# Surrogate-model predictions for known or invented materials

## LaB2N2H10 (C2)
ML-r2SCAN+rVV10 and r2SCAN results
maximum longitudinal piezoelectric strain coefficient: 11.9 pC/N

## HgZnS2 (Pna21)
ML-DFT (r2SCAN) results
maximum longitudinal piezoelectric strain coefficient: 7.0 pC/N

## MnSnVO6 (P42nm)
ML-r2SCAN+U and HSE06 results
maximum longitudinal piezoelectric strain coefficient: 1.3 pC/N

## WCoYCaO6 (P1)
ML-r2SCAN+U and HSE06 results
maximum longitudinal piezoelectric strain coefficient: 3.0 pC/N

## ZnSiAsP (Cc)
ML-DFT (r2SCAN) results
maximum longitudinal piezoelectric strain coefficient: 1.0 pC/N

## Zn3Sb2S8 (P-4n2)
ML-DFT (r2SCAN) results
maximum longitudinal piezoelectric strain coefficient: 2.6 pC/N

## SnBa2Sb2 (Cmc2_1)
ML-r2SCAN+rVV10 and r2SCAN results
maximum longitudinal piezoelectric strain coefficient: 8.4 pC/N

## MnTlSb3S6 (P31c)
ML-r2SCAN and PBEsol+U results
maximum longitudinal piezoelectric strain coefficient: 15.4 pC/N

## TaScO4 (Pnc2)
ML-DFT (r2SCAN) results
maximum longitudinal piezoelectric strain coefficient: 10.9 pC/N

## TcSnGeO6 (P63)
ML-r2SCAN+U and HSE06 results
maximum longitudinal piezoelectric strain coefficient: 0.5 pC/N

## Mg3ZnHgAs2Se8 (I-42m)
ML-r2SCAN+rVV10 and r2SCAN results
maximum longitudinal piezoelectric strain coefficient: 6.3 pC/N

## GaCo2Nb2Sb (I-42d)
ML-DFT (r2SCAN) results
maximum longitudinal piezoelectric strain coefficient: 6.6 pC/N